Approximate values from a learned model

ML-r²SCAN+U on a learned potential's paths run on Sr2ZrO4 (I41/acd), Sr migration by the vacancy mechanism, charge: 2, path: the easiest finished: migration energy = 1.33 eV
ML-r²SCAN on a learned potential's paths run on InCuO2 (R-3m, #166), Cu vacancy migration, ion charge: 1, path: the easiest finished: migration energy = 1.04 eV
ML-r²SCAN on a learned potential's paths run on BaPd4O9 (P-6c2, #188), Ba vacancy migration, ion charge: 2, path: the easiest finished: migration energy = 2.36 eV
ML-r²SCAN on a learned potential's paths run on In5Sn10Pd18 (P3m1, #156), Pd vacancy migration, path: the easiest finished: migration energy = 1.12 eV
ML-r²SCAN on a learned potential's paths run on CaHfBN (P4/nmm), Ca migration by the vacancy mechanism, path: the easiest finished: migration energy = 1.00 eV
ML-r²SCAN on a learned potential's paths run on Bi2AuTe5 (R-3m, #166), Au hopping between interstitial positions, path: the easiest finished: migration energy = 0.48 eV
ML-HSE06 on a learned potential's paths run on beryllium tungstate (BeWO4) (I4_1/a, #88), Be vacancy migration, ion charge: 2, path: the easiest finished: migration energy = 2.11 eV
ML-r²SCAN+U on a learned potential's paths run on Sr7Ca7Ni2O16 (P2/c), Ca migration by the vacancy mechanism, charge: 2, path: the easiest finished: migration energy = 1.96 eV
ML-r²SCAN on a learned potential's paths run on Ba2Ca6Nb5O3 (P21/m), O migration by the vacancy mechanism, path: the easiest finished: migration energy = 2.18 eV
ML-HSE06 on a learned potential's paths run on BaNa2Si8N12 (Pc, #7), Si vacancy migration, ion charge: 3, path: the easiest finished: migration energy = 2.37 eV
ML-HSE06 on a learned potential's paths run on SrZrWO6 (P4), O migration by the vacancy mechanism, charge: -2, path: the easiest finished: migration energy = 0.82 eV
ML-r²SCAN on a learned potential's paths run on Ca4SnO2 (Pnma, #62), O vacancy migration, path: the easiest finished: migration energy = 2.38 eV
ML-r²SCAN on a learned potential's paths run on SiB2 (P6/mmm), B migration by the vacancy mechanism, path: the easiest finished: migration energy = 1.46 eV
ML-r²SCAN on a learned potential's paths run on BaCoAgP (P4/nmm), Ag migration by the interstitial mechanism, path: the easiest finished: migration energy = 0.14 eV
ML-HSE06 on a learned potential's paths run on AgMg2AlTe4 (I-42m), Ag migration by the vacancy mechanism, charge: 1, path: the easiest finished: migration energy = 1.07 eV
ML-HSE06 on a learned potential's paths run on CuInZrS3 (Cmcm, #63), Cu hopping between interstitial positions, ion charge: 2, path: the easiest finished: migration energy = 0.53 eV
ML-HSE06 on a learned potential's paths run on SnGeS3 (P21/m), S migration by the vacancy mechanism, charge: -2, path: the easiest finished: migration energy = 0.78 eV
ML-r²SCAN on a learned potential's paths run on Y2ThMg2Pd (Cm, #8), Th hopping between interstitial positions, path: the easiest finished: migration energy = 0.51 eV
ML-HSE06 on a learned potential's paths run on ScC3N5 (P2_12_12_1, #19), Sc vacancy migration, ion charge: 3, path: the easiest finished: migration energy = 1.86 eV
ML-r²SCAN on a learned potential's paths run on Ti3Be(CN)3 (P6_3/m, #176), Ti vacancy migration, ion charge: 2, path: the easiest finished: migration energy = 2.69 eV
ML-HSE06 on a learned potential's paths run on CaBi2Sb2O9 (P3, #143), Ca hopping between interstitial positions, ion charge: 2, path: the easiest finished: migration energy = 1.09 eV
ML-r²SCAN on a learned potential's paths run on KCeO3 (P2_1/c, #14), K vacancy migration, ion charge: 2, path: the easiest finished: migration energy = 0.73 eV
ML-HSE06 on a learned potential's paths run on Ge2Te3 (P-31c, #163), Te vacancy migration, ion charge: -2, path: the easiest finished: migration energy = 0.83 eV
ML-r²SCAN+rVV10 on a learned potential's paths run on AgIn3As2Se2 (Fmm2, #42), As vacancy migration, ion charge: 1, path: the easiest finished: migration energy = 1.17 eV
ML-r²SCAN on a learned potential's paths run on Hf11Fe4 (Fm-3m, #225), Hf hopping between interstitial positions, path: the easiest finished: migration energy = 0.83 eV
ML-r²SCAN on a learned potential's paths run on Hf3AgC (Cmcm, #63), Hf vacancy migration, path: the easiest finished: migration energy = 1.99 eV
ML-r²SCAN on a learned potential's paths run on Ti2Hg2In (I4/mmm, #139), In hopping between interstitial positions, path: the easiest finished: migration energy = 0.26 eV
ML-HSE06 on a learned potential's paths run on LiPdGaF6 (P-31c, #163), F hopping between interstitial positions, ion charge: -1, path: the easiest finished: migration energy = 0.31 eV
ML-HSE06 on a learned potential's paths run on lanthanum yttrium oxide (LaYO3) (Cmcm, #63), O vacancy migration, ion charge: -2, path: the easiest finished: migration energy = 0.55 eV
ML-HSE06 on a learned potential's paths run on Ba2HfO4 (Pbam), Ba migration by the vacancy mechanism, charge: 2, path: the easiest finished: migration energy = 0.49 eV
ML-HSE06 on a learned potential's paths run on MnCu2GeTe6S4 (P-1, #2), Cu vacancy migration, ion charge: 1, path: the easiest finished: migration energy = 0.89 eV
ML-HSE06 on a learned potential's paths run on SrGa2GeSiO8 (P3m1), O migration by the vacancy mechanism, charge: -2, path: the easiest finished: migration energy = 0.74 eV